Estimates, from a fitted model

Columns: ML-estimated elastic constant C44 [GPa]; ML-estimated formation energy [eV per atom]; ML-estimated Young's modulus [GPa]
RbCdH<sub>3</sub> 13.2 -0.13 35
MnGe5Al4 46.0 -0.13 120
ScPb<sub>3</sub> 20.5 -0.33 32
Ca<sub>0.6</sub>Nb<sub>0.4</sub>PbO<sub>3</sub> 53 -2.22 130
BaIr<sub>0.81</sub>Mn<sub>0.19</sub>O<sub>3</sub> 40.2 -2.01 120
KB5.07S0.6 73 -0.40 200
Ti0.97Hf0.03C0.961 177 -0.97 450
Sr<sub>2</sub>CuTe<sub>0.83</sub>W<sub>0.17</sub>O<sub>6</sub> 50.0 -2.22 140